Learned estimates of DFT results:

ML-r²SCAN+rVV10 gives Cs2LiScCl6 (space group R-3m) an electron effective mass of 6.1 m_e.

ML-DFT (LDA) predicts that the Hf₃Rh₄Al(102) surface (space group P4/mmm) has a surface energy of 2.03 J/m².

ML-DFT-r2SCAN gives TlIrS₂ (space group Pmna) a shear modulus of elasticity of 26.6 GPa.

ML-r²SCAN+rVV10 gives bilayer V₂CSe₂ (remark: this method failed a lab check) a separation work of 0.389 J/m².